These calculated values have been blurred a little, so none is exact

At the approximate HSE06 level, the Mn_Ga-Sn_Ga pair in wurtzite GaN in P63mc shows a binding energy at E_F = mid-gap of 0.28 eV. According to approximate HSE06, a vacancy left by a missing La atom adjacent to one Si atom in place of a host La atom in hexagonal La2O3 in P-3m1 (remark: the host may rearrange around Si_La–v_La(0); Si_La–v_La can rearrange into a lower defect; the host may rearrange around v_La(0)) has a binding energy in the neutral charge state of 4.11 eV. According to approximate HSE06, the Ga_Si-Zn_Si complex in diamond cubic Si in Fd-3m has a binding energy (positive if they attract) (between neutral defects) of 0.93 eV. At the approximate HSE06 level, Sn on Ge's site next to interstitial F in diamond-cubic Ge shows a neutral binding energy of -0.21 eV.